Approximate values from a learned model for possibly hypothetical materials:

Cu1 Ga3 Li2 Mg6 Te12 in I4̄2m | ML-r2SCAN and r2SCAN+rVV10 | εs: 8.5
Ba2 O12 Si5 in P2₁2₁2₁ | ML-r2SCAN | εs: 8.0
La2 O8 Ti2 Zn1 in P4̄m2 | ML-r2SCAN | εs: 28.0
Be4 Na1 O7 Sb1 in P6₃mc | ML-r2SCAN | εs: 9.4
Fe1 La2 Mn1 O6 in P1̄ | ML-r2SCAN+U, with HSE06's ε∞ | εs: 27.5
Al2 Ge1 S4 in P3̄m1 | ML-r2SCAN | εs: 21.9
Am1 Br6 Fr2 Na1 in Fm3̄m | ML-r2SCAN and r2SCAN+rVV10 | εs: 7.4
Al1 Ba2 In1 O5 in P6₃/mmc | ML-HSE06 | εs: 15.8
Mg4 Mn1 S5 in I4̄ | ML-r2SCAN+rVV10 and HSE06 | εs: 6.31
Ca1 Ge1 O5 Si1 in C2/c | ML-r2SCAN | εs: 11.6
F6 Fr1 I1 in R3̄ | ML-r2SCAN | εs: 6.8
CaSn2VO7 in C2 | ML-r2SCAN+U and HSE06 | εs: 25.0
Se5 Y2 Zn2 in Cm | ML-r2SCAN+rVV10 and HSE06 | εs: 12.5
Mo1 N2 O8 P2 Te1 in Cm | ML-PBEsol+U | εs: 10.2
Ag2 Ga2 O3 Te1 in C2 | ML-r2SCAN and r2SCAN+rVV10 | εs: 11.5
erbium gallium garnet (Er₃Ga₅O₁₂) | ML-r2SCAN | εs: 13.0
Cu1 La2 O6 Ru1 in P1̄ | ML-r2SCAN+U and HSE06 | εs: 21.2
F6 Fr2 Mn1 in P422 | ML-r2SCAN+U and HSE06 | εs: 6.22
Al1 Ir3 Li1 Sn2 Ta3 in Imm2 | ML-r2SCAN | εs: 27.6
C₁₂H₁₄N₂OS in P1̄ | ML-r2SCAN and r2SCAN+rVV10 | εs: 4.00
ZrTiNbAl2SbO12 in P1 | ML-r2SCAN | εs: 23.3
Ba3CaRhO6 in R-3c | ML-PBEsol+U | εs: 17.2
Ag3 Nb1 Te4 in Im3̄ | ML-r2SCAN and r2SCAN+rVV10 | εs: 9.0
Cu2Al2SeS3 in C2 | ML-r2SCAN | εs: 8.2